Task: estimate the ML-DFT (r2SCAN) result for Hf1 Na2 S1 Se2 (C2/m, monoclinic) (remark: without LO-TO splitting).
Answer: highest phonon wavenumber at q = 0 (without LO–TO splitting) 289 cm-1

Task: estimate the ML-DFT (r2SCAN) result for the (411) surface of VNi4Pt4 (I4/mmm).
Answer: work function Φ 4.93 eV

Task: estimate the ML-r²SCAN+rVV10 result for boron trichloride (P6$_3$/m, hexagonal).
Answer: shear modulus 4.51 GPa

Task: estimate the ML-DFT (r2SCAN) result for Hf1 Nb1 O6 Sr2(001) surface (C2/m, monoclinic).
Answer: surface energy 1.36 J/m²

Task: estimate the ML-DFT (r2SCAN) result for HfZrMn4C4 (C2).
Answer: shear modulus 104 GPa

Q: What does ML-r²SCAN+rVV10 give for trigonal Er$_2$O$_2$Se(0001) on a tetragonal CuInS$_2$(103) substrate (remark: this method failed a lab check)?
A: The W$_{sep}$ is 0.75 J/m².

Task: estimate the ML-r²SCAN with HSE06 band edges result for a substitutional Y impurity at the Ca site (YCa) in CNAS (Ca$_3$Al$_3$NbSi$_2$O$_{14}$) (growth conditions giving the lowest defect formation energy) (remark: further charges may be stable).
Answer: formation energy with the Fermi level at midgap -0.86 eV

Q: What does ML-DFT (r2SCAN) give for YGa6 on H-terminated diamond(110)?
A: The energy per unit interface area is -0.21 J/m².

Q: What does ML-r²SCAN+rVV10 give for Bi(0001) on In2O3(01−12) (corundum structure) (remark: this method failed a lab check)?
A: The W$_{sep}$ is 0.70 J/m².

Q: What does ML-r²SCAN+rVV10 with HSE06 band edges give for an Au(001) coating on Si-terminated La$_2$SiO$_5$(010) (X1 oxyorthosilicate type)?
A: The Φ$_{Bn}$ is 3.03 eV.

Q: What does ML-r²SCAN on a learned potential's paths give for In migration by the vacancy mechanism in Pd8In2Po (Pbcm) (path: the easiest)?
A: The barrier height for migration is 1.47 eV.

Task: estimate the ML-RPBE result for Al5 Cu2 Zr1(110) surface (I4/mmm, tetragonal).
Answer: ΔE_O (RPBE) -1.39 eV